{"formula": "SrCu₂O₂", "sg": "I4₁/amd", "xc": "ML-r²SCAN", "static dielectric constant": 15.3}
{"formula": "Mg₄Co", "sg": "Cccm", "xc": "ML-r²SCAN", "predicted band gap [eV]": 0.00}
{"formula": "β-Al₁.₂₅In₀.₂₅Ga₀.₅O₃–β-AlGa₀.₇₅In₀.₂₅O₃ heterointerface, coherently strained to (010)-oriented β-AlGaO₃", "xc": "an ML model of a dielectric-dependent hybrid + spin-orbit coupling", "remark": "this method failed a lab check", "electron barrier from the first layer into the second [eV]": -0.14}
{"formula": "SrCa₉Zn₂Si₆", "sg": "P2₁", "xc": "ML-r²SCAN", "static dielectric constant": 25.8}
{"formula": "HfAg₅F₄", "sg": "C2/m", "xc": "ML-HSE", "predicted band gap [eV]": 0.00}
{"formula": "Ba₈Sn₂Sb(1 0 0)", "sg": "C2/m", "xc": "ML-r²SCAN", "work function [eV]": 2.16}
{"formula": "Al₀.₉Mg₀.₁O₁.₄₅/4H-SiC interface", "xc": "ML-r2SCAN with hybrid band edges", "remark": "a learned potential made the glass; this method failed a lab check", "electron barrier [eV]": 0.89}
{"formula": "amorphous SiO2/HfO2 with an oxide layer of 50% Ag and 50% Ta", "xc": "ML-r²SCAN", "remark": "a learned potential made the glass; this method failed a lab check; the HfO2 is largely crystalline", "threshold shift [V]": -0.670}
{"formula": "Os₃Mg/ZrO₂ stack, with 4.5 O/nm² at the interface", "xc": "ML-r²SCAN", "remark": "a learned potential made the glass; this method failed a lab check", "effective work function [eV]": 4.08}
{"formula": "Ag₅TlF₈", "sg": "C2/m", "xc": "ML-r²SCAN", "hole mass [m_e]": 7.5}
{"formula": "Rh₂ZrO", "sg": "Cmmm", "xc": "ML-r²SCAN", "plasma frequency [eV]": 4.90}
{"formula": "KHfPS₆(1 1̄ 0)", "sg": "P1", "xc": "ML-r2SCAN+rVV10", "ionization potential [eV]": 5.44}
{"formula": "SiS2", "sg": "I-43m", "case": "(110) surface", "xc": "ML-r²SCAN", "ionization potential [eV]": 6.58}
{"formula": "EuAgCo₂(2 1 0)", "sg": "Pnma", "xc": "ML-RPBE", "adsorption energy of OH by RPBE [eV]": -1.07}
{"formula": "BaPuMn₂Cu₂PdS₇", "sg": "P1̄", "xc": "ML-r²SCAN", "plasma frequency [eV]": 0.88}
{"formula": "Au2MnTaTe4", "sg": "P-42m", "case": "neutral Mn vacancy, Mn-rich", "xc": "ML-r²SCAN", "formation energy [eV]": 1.29}